Machine-learning estimates, not calculations

Crystal; Theory; Remark; Work of separation [J/m²]
Fm-3m Co2MnGe(110) on Immm V3B4(001); surrogate r2SCAN+rVV10; -; 4.67
Cu₂ZnSnS₄(001) on top of NaYS₂(10-14); surrogate r2SCAN+rVV10; -; 1
Pd₃Sn(111) on top of La₁₀Si₈O₃(10-10); surrogate r2SCAN+rVV10; -; 2.52
SrTa₂O₆(001) on top of HfGeTe₄(010); surrogate r2SCAN+rVV10; -; 0.45
Pt₂Si₃(0001) on top of CrO₂(101); surrogate r2SCAN+rVV10; -; 2.41
BAs(111)A on top of TiS₂(0001); surrogate r2SCAN+rVV10; -; 1.67
PdCu₃(100) on top of PtP₂(100); surrogate r2SCAN+rVV10; this method failed a lab check: work of separation; 2.86
Ti(0001) on HfGeO₄(112); surrogate r2SCAN+rVV10; this method failed a lab check: a work of adhesion's change between two substrates; 3.95